Estimates for ideal, clean interfaces

Cu2ZnSiTe4(110)/BaZnF4(010) interface; surrogate r²SCAN+rVV10; work of separation: 0.37 J/m²
Ta2C(01-11)/ScSe(100) interface; surrogate r²SCAN+rVV10; work of separation: 1.64 J/m²